Estimates, from a fitted model

Columns: ML-estimated thermal conductivity [W/(cm K)]; ML-estimated formation enthalpy per atom [eV/atom]; ML-estimated Debye temperature Θ_D [kelvin]; ML-estimated bulk modulus [GPa]
MgAg2Br4 = 0.00362 -1.04 142 25.2
Cr₂Si₂O₇ = 0.075 -2.74 730 157
Na₂Sr(CO₃)₂ = 0.0143 -2.20 385 49.6
In₀.₉₅Sn₀.₀₅Mg₂ = 0.383 -0.14 236 42.7
KInMo₂O₆ (space group Pnma) = 0.0444 -2.01 480 161
MgSi2 = 0.150 -0.03 462 63
Na0.7Ni0.3Al4 = 0.347 -0.12 404 70
La₀.₂Y₀.₈Cu₀.₄Te₂ = 0.0077 -1.27 211 51
C₀.₉₄In₀.₀₆ = 0.83 0.19 775 138
NaScTi₂S₆ = 0.0144 -1.64 321 41.8
Ta0.13W0.87C = 0.471 -0.22 629 392
ZrFeAs0.25P0.75 = 0.053 -1.05 432 164
NaScTi₂O₆ (space group R-3c) = 0.0295 -3.28 635 157
Hf₉N₁₆Si₃ = 0.055 -1.66 458 231
Cu₃NbS₂.₉Se₁.₁ = 0.0295 -0.68 281 43.7
Hg₂TeSe = 0.0104 -0.19 143 48.2
TmGa₂Ni₀.₇₅Pd₀.₂₅ = 0.197 -0.72 313 107
NaBiSeO = 0.0092 -1.11 213 49.1
Na₂PdS₂O₈ = 0.0275 -1.67 306 30.5
LiBS₂ (space group Pna2₁) = 0.094 -0.97 451 60
Cd₀.₆Mn₀.₄Se = 0.0226 -0.74 186 50
In₀.₀₂₆₈Ir₀.₆₄₃₂S₂ = 0.092 -0.46 357 111
Hf₀.₈₁Zr₀.₁₉GeO₄ = 0.054 -2.92 537 240
SrHg2Sb2 = 0.0104 -0.43 154 42.1
Lu₃Nd₅O₁₂ = 0.0287 -3.80 376 148
AlGe₂HO₆ = 0.054 -2.21 509 72
Hf₂Nb₃GaNiS₁₀ = 0.0130 -1.29 314 89
Nd0.03Yb0.97VO4 (space group I41/amd) = 0.0429 -3.15 422 141
Zr0.65Ti0.35CoSb = 0.123 -0.73 395 132
Pb₀.₉Sn₀.₁S = 0.0109 -0.50 199 50
P1.1Rh0.9Cu0.1 (space group P63/mmc) = 0.071 -0.65 407 186